Estimated by a model fitted to DFT

alpha-Al2O3 [R-3c, #167], Li_{i}-C_{Al} associate; ML-predicted hybrid DFT (HSE06); binding energy for (C_{Al}–Li_{i})^{-2} from C_{Al}^{-3} + Li_{i}^{+1} (positive means attraction) 2.75 eV
HfO2 [Pca21], Lu on Hf's site next to a vacancy of O; estimated hybrid DFT (HSE06); binding energy for Fermi level at the host's own trapped hole's level (positive means attraction) 0.36 eV
2H-MoS2 [P6_3/mmc, #194], Nb_{Mo}-F_{S} associate; estimated hybrid DFT (HSE06); binding energy for (F_{S}–Nb_{Mo})^{0} from F_{S}^{+1} + Nb_{Mo}^{-1} (positive means attraction) 0.79 eV
GaN, Y_{Ga}-C_{Ga} associate; ML-estimated hybrid DFT (HSE06); binding energy for EF at the VBM (positive means attraction) 0.79 eV
bixbyite In2O3 [Ia-3], C on In's site next to Ge on In's site; ML-predicted hybrid DFT (HSE06); binding energy for (C_{In}–Ge_{In})^{+1} from C_{In}^{+1} + Ge_{In}^{+1} + e⁻ (positive means attraction) 0.37 eV
HfZrO4 [Pc], N on O's site next to Na on Zr's site, an ordered alloy; surrogate hybrid DFT (HSE06); binding energy for neutral defects (positive means attraction) 3.81 eV
Si, C_{i}-Pd_{Si} associate; estimated hybrid DFT (HSE06); binding energy for (Pd_{Si}–C_{i})^{+1} from Pd_{Si}^{+1} + C_{i}^{0} (positive means attraction) 1.42 eV
2H-WSe2 [P6_3/mmc, #194], Fe_{W}-C_{W} associate; ML-predicted hybrid DFT (HSE06); binding energy for neutral defects (positive means attraction) 0.2 eV
4H-SiC [P63mc], Ti on Si's site next to vanadium (V, which isn't a vacancy) on Si's site; surrogate hybrid DFT (HSE06); binding energy for EF at midgap (positive means attraction) 0.21 eV
MgO, N_{i}-Ge_{Mg} associate; surrogate hybrid DFT (HSE06); binding energy for (Ge_{Mg}–N_{i})^{-1} from Ge_{Mg}^{0} + N_{i}^{-1} (positive means attraction) 0.97 eV
diamond (C), Ni_{i}-Ge_{C} associate; ML-estimated hybrid DFT (HSE06); binding energy for neutral defects (positive means attraction) 0.24 eV
alpha-quartz SiO2, interstitial vanadium paired with a S atom occupying an O lattice site; surrogate hybrid DFT (HSE06); binding energy for (S_{O}–vanadium_{i})^{-1} from S_{O}^{0} + vanadium_{i}^{-1} (positive means attraction) 0.82 eV
monoclinic ZrO2, Mn_{Zr}-Mg_{Zr} associate; surrogate hybrid DFT (HSE06); binding energy for (Mg_{Zr}–Mn_{Zr})^{+1} from Mg_{Zr}^{0} + Mn_{Zr}^{+1} (positive means attraction) 0.54 eV
InGaZnO4 [P2/m], Y on Zn's site next to interstitial In, an ordered alloy; ML-predicted hybrid DFT (HSE06); binding energy for neutral defects (positive means attraction) 0 eV
GaAs, Te_{As}-Na_{Ga} associate; ML-hybrid DFT (HSE06); binding energy for neutral defects (positive means attraction) 1.89 eV